AlAsSb (Sb fraction 0.9375)/AlAs heterojunction grown on InP(001); ML-HSE06 with spin–orbit coupling (remark: this method failed a lab check); electron barrier from the first layer into the second -0.3 eV
Si/Si0.21875Ge0.78125 on Si0.96875Sn0.03125(001); ML-HSE06 with spin–orbit coupling (remark: this method failed a lab check); electron barrier from the first layer into the second 0.4 eV
InAlP (In fraction 0.8125)/AlAsSb (Sb fraction 0.8125) heterojunction grown on InP(001); ML-HSE06 with spin–orbit coupling (remark: this method failed a lab check); electron barrier from the first layer into the second 0.4 eV
AlPSb (Sb fraction 0.9375)/InP heterojunction grown on AlAs0.5Sb0.5(001); ML-HSE06 with spin–orbit coupling (remark: this method failed a lab check); electron barrier from the first layer into the second -0.6 eV